a-(Al2O3)0.463(TiO2)0.374(Sc2O3)0.163 by ML-r2SCAN (remark: a learned potential made the glass) => static k value 14.5